Crystal; Symmetry; Theory; Result
RhLaNi2; P4/mmm; ML-DFT (r2SCAN); ε″ (interband, 2 eV) 24.6
ZnPt6Cr; P4/mmm; ML-DFT (r2SCAN); volume dependence of the magnetic moment, ∂ln m/∂ln V 0.98